These calculated values have been blurred a little, so none is exact

| formula | symmetry | case | theory | remark | result |
|---|---|---|---|---|---|
| 4H-SiC | - | nearest-neighbor Sc_Si–O_C pair | approximate DFT-HSE06 | - | pair binding energy (isolated defects minus complex) for Fermi energy at mid-gap 2.37 eV |
| rhombohedral perovskite LaAlO3 | - | nearest-neighbor Mg_Al–Hf_Al pair | approximate DFT-HSE06 | - | trap level Et − Ev (+2/+1) 0.95 eV |
| monoclinic HfO2 | P21/c, monoclinic | nearest-neighbor F_i–Ca_Hf pair | approximate DFT-HSE06 | Ca_Hf–F_i(-1) can rearrange into a lower defect; the host may rearrange around Ca_Hf–F_i(-1); Ca_Hf–F_i can rearrange into a lower defect; the host may rearrange around Ca_Hf(0); F_i can rearrange into a lower defect | pair binding energy (isolated defects minus complex) for Ca_Hf^{×} + F_i′ ⇌ (Ca_Hf-F_i)′ 1.92 eV |
| alpha-quartz SiO2 | - | nearest-neighbor H_i–Al_Si pair | approximate DFT-HSE06 | Al_Si–H_i(-2) is lower with its parts further apart | pair binding energy (isolated defects minus complex) for Al_Si′ + H_i′ ⇌ (Al_Si-H_i)′′ -1.37 eV |
| alpha-Al2O3 | - | nearest-neighbor Zr_Al–Zr_Al pair | approximate DFT-HSE06 | - | pair binding energy (isolated defects minus complex) for neutral pair from neutral constituents 1.37 eV |
| monoclinic ordered Hf0.5Zr0.5O2 | Pc, monoclinic | nearest-neighbor Y_Zr–La_Zr pair, an ordered alloy | approximate DFT-HSE06 | - | pair binding energy (isolated defects minus complex) for La_Zr′ + Y_Zr′ ⇌ (La_Zr-Y_Zr)′′ 0.01 eV |
| tetragonal HfSiO4 | I41/amd, tetragonal | migration of the Sn interstitial, zircon-type, q=0 | approximate DFT-HSE06 | The lowest form's or the saddle's largest moves, in the smaller cell and then in HSE06, add up to over 0.8 Å, so HSE06's value is less sure | Em along [0 0 1] 0.69 eV |
| h-BN | P63/mmc | Al on B's site next to Mg on B's site | approximate DFT-HSE06 | Al_B–Mg_B(-1) is lower with its parts further apart | pair binding energy (isolated defects minus complex) for Al_B^{×} + Mg_B′ ⇌ (Al_B-Mg_B)′ 1.42 eV |